Task: estimate the ML-r2SCAN+rVV10 result for Zr-Mg-O glass (cation ratio Zr:Mg = 90:10) (remark: a learned potential made the glass).
Answer: gravimetric density 5.36 g/cm³

Q: What does ML-r2SCAN+rVV10 give for amorphous N53Si38La9 oxynitride with 22% N (remark: a learned potential made the glass)?
A: The gravimetric density is 3.48 g/cm³.

Q: What does ML-r2SCAN+rVV10 give for amorphous Si64Sc36 oxynitride with 23% N (remark: a learned potential made the glass)?
A: The gravimetric density is 2.99 g/cm³.

Task: estimate the ML-r2SCAN+rVV10 result for amorphous Ta80Hf15Si5 oxide (remark: a learned potential made the glass).
Answer: gravimetric density 7.49 g/cm³

Task: estimate the ML-r2SCAN+rVV10 result for amorphous Hf67Ta20Si13 oxide (remark: a learned potential made the glass).
Answer: gravimetric density 8.16 g/cm³

Q: What does ML-r2SCAN+rVV10 give for tungsten zinc titanium tantalum oxide glass (W0.48Zn0.26Ti0.15Ta0.11O2.275) (remark: a learned potential made the glass)?
A: The gravimetric density is 5.77 g/cm³.

Task: estimate the ML-r²SCAN result for non-crystalline Co-Nb-Si-Mg (21 at.% Nb, 10 at.% Si and 8 at.% Mg, balance Co) (remark: a learned potential made the glass).
Answer: gravimetric density 7.77 g/cm³

Task: estimate the ML-r2SCAN+rVV10 result for amorphous SnO₂-ZnO-MgO-Al₂O₃ (molar ratio 55.8:24.2:14.7:5.3) (remark: a learned potential made the glass).
Answer: gravimetric density 5.79 g/cm³

Q: What does ML-r2SCAN+rVV10 give for amorphous Ti40La31Hf29 oxide (remark: a learned potential made the glass)?
A: The gravimetric density is 6.34 g/cm³.

Task: estimate the ML-r²SCAN result for Nb-B glass (41 at.% B, balance Nb) (remark: a learned potential made the glass).
Answer: gravimetric density 7.39 g/cm³

Task: estimate the ML-r2SCAN+rVV10 result for amorphous B46Zn29Al25 oxide (remark: a learned potential made the glass).
Answer: gravimetric density 3.25 g/cm³

Task: estimate the ML-r2SCAN+rVV10 result for Se-W-Sb glass (33 at.% W and 14 at.% Sb, balance Se) (remark: a learned potential made the glass).
Answer: gravimetric density 8.04 g/cm³

Q: What does ML-r2SCAN+rVV10 give for Al36.9Si3.7O52.9N6.5 glass (remark: a learned potential made the glass)?
A: The gravimetric density is 3.11 g/cm³.

Task: estimate the ML-r²SCAN result for non-crystalline Cu-Zr-P (40 at.% Zr and 14 at.% P, balance Cu) (remark: a learned potential made the glass).
Answer: gravimetric density 7.12 g/cm³

Q: What does ML-r2SCAN+rVV10 give for amorphous B5Se70Te25 (remark: a learned potential made the glass)?
A: The gravimetric density is 4.61 g/cm³.

Q: What does ML-r²SCAN give for non-crystalline Co-Ni-Ta (20 at.% Ni and 14 at.% Ta, balance Co) (remark: a learned potential made the glass)?
A: The gravimetric density is 10.73 g/cm³.

Task: estimate the ML-r2SCAN+rVV10 result for amorphous In6Te94 (remark: a learned potential made the glass).
Answer: gravimetric density 5.79 g/cm³

Task: estimate the ML-r²SCAN result for non-crystalline Fe-Si-Ga (6 at.% Si and 6 at.% Ga, balance Fe) (remark: a learned potential made the glass).
Answer: gravimetric density 7.46 g/cm³

Q: What does ML-r2SCAN+rVV10 give for silicon boron aluminum oxide glass (Si0.5B0.27Al0.23O1.75) (remark: a learned potential made the glass)?
A: The gravimetric density is 2.22 g/cm³.

Task: estimate the ML-r2SCAN+rVV10 result for amorphous In78Ta14La8 oxide (remark: a learned potential made the glass).
Answer: gravimetric density 7.10 g/cm³

Task: estimate the ML-r2SCAN+rVV10 result for tellurium hafnium zirconium lanthanum oxide glass (Te0.41Hf0.41Zr0.14La0.04O1.98) (remark: a learned potential made the glass).
Answer: gravimetric density 6.76 g/cm³

Task: estimate the ML-r2SCAN+rVV10 result for S-Te-Ge glass (25 at.% Te and 19 at.% Ge, balance S) (remark: a learned potential made the glass).
Answer: gravimetric density 3.52 g/cm³

Q: What does ML-r2SCAN+rVV10 give for amorphous Ge32Se41O27 (remark: a learned potential made the glass)?
A: The gravimetric density is 4.04 g/cm³.

Task: estimate the ML-r2SCAN+rVV10 result for Ti-Nb-Bi-O glass (cation ratio Ti:Nb:Bi = 76:21:3) (remark: a learned potential made the glass).
Answer: gravimetric density 4.30 g/cm³